Learned estimates of DFT results for real and hypothetical materials (not first-principles results).

Formula  Symmetry  Case  Theory  Remark  Result
Ba3HfAl12  I4/mmm  -  ML-r2SCAN  -  ω_p 3.33 eV
GdRuO4(110)  C2/c  from the bulk band edges  ML-HSE06  -  valence band maximum below the vacuum level 5.44 eV
Mg0.83B0.17O0.197N0.592 glass  -  -  ML-r²SCAN with HSE06's shift  a learned potential made the glass; this method failed a lab check  predicted Tauc band gap 2.93 eV
BaSiSe3  Pnma  (210) surface  ML-r²SCAN+D4  -  E_surf 0.36 J/m^2
Li2InGaSnS6(100)  P21  -  ML-r²SCAN+rVV10  -  E_surf 0.47 J/m^2
Rb2HfTe3  Cc  -  ML-HSE06  -  predicted E_g 1.77 eV
Y4Ge5  Pbam  migration of the Y vacancy, path: the easiest  ML-r²SCAN on a learned potential's paths  -  activation barrier for hopping 1.70 eV
KNbO3/LaAlxSc1−xO3 (x = 0.5) heterojunction on a (001) Ca0.5Pb0.5Sn0.5Ti0.5O3 substrate  -  -  an ML model of a dielectric-dependent hybrid+SOC  this method failed a lab check  ΔE_c (LaAl0.5Sc0.5O3 relative to KNbO3) 3.38 eV
Sr2Si  Pnma  Er on Sr's site  ML-HSE06  further charges may be stable; 4f levels left out  charge-state transition level (0/+1) referenced to the VBM 0.81 eV
Ba3B6Se4S8  P2/c  point defect v(S)  ML-HSE06  further charges may be stable  charge-state transition level (−1/0) referenced to the VBM 2.55 eV
PtNb(20-21)  P63/mmc  -  ML-r2SCAN  -  fluorine adsorption energy calculated with the r²SCAN functional -2.11 eV
Co4Ru2OsZn5(001)  P4/mmm  -  ML-RPBE  -  E_ads of CO (RPBE) -0.82 eV
tetragonal Si3Ge(112) [diamond structure (110)] covered by cubic ZrN(100)  -  -  ML-r²SCAN+rVV10 with HSE06 band edges  this method failed a lab check  Schottky barrier height for electrons 0.80 eV
NaMgZrNbO6  F-43m  -  ML-r2SCAN  -  electronic contribution to the dielectric constant from r2SCAN 4.63
55.1ZnO·12.4Ga2O3·16.9SnO2·15.7SiO2 glass  -  -  ML-r²SCAN with HSE06's shift  a learned potential made the glass; this method failed a lab check  predicted Tauc band gap 2.92 eV
Mg2Hf2O7  Fd-3m  neutral point defect v(O), O-rich  ML-r2SCAN  -  formation enthalpy -0.49 eV